# ML estimates for possibly hypothetical materials

ML-r²SCAN with HSE06 band edges gives TiC on a GaN(000-1) substrate (remark: this method failed a lab check) an electron barrier of 0.13 eV.

ML-r²SCAN+rVV10 with HSE06 band edges gives rhombohedral Al4C3(0001) with a cubic Ge(110) overlayer a valence offset (film less substrate) of 0.85 eV.

ML-DFT-r2SCAN gives a-Ti73B15Ta12 (remark: a learned potential made the glass) a formation energy of -0.04 eV/atom.

ML-r²SCAN+U gives PrAsO4 (praseodymium arsenate) [#98] (remark: without LO-TO splitting) a highest zone-center phonon of 867 cm⁻¹.

an ML model of a learned potential gives amorphous Sb19Si16Te58S7 a density of 4.87 g/cm³.

ML-r²SCAN+rVV10 predicts that Mo(110) deposited on TiSi2(111) (C54 type) (remark: this method failed a lab check) has a work of separation of 4.18 J/m².

ML-r²SCAN with HSE06 band edges predicts that C incorporated on the O sublattice (CO) in Ba3SrO4 [#65] (remark: further charges may be stable) has a transition level above valence band (0/-1) of 2.63 eV.

ML-DFT-HSE06 gives Sr2WO5 [#1] (remark: without LO-TO splitting) a highest zone-center phonon of 918 cm⁻¹.